Crystal; Space group; Method; Shear modulus [GPa]
C8H12S2; Cmce, No. 64; ML-r²SCAN+rVV10; 5.6
AlSr2GeAs; P2_1/m, No. 11; ML-r²SCAN+rVV10; 22.1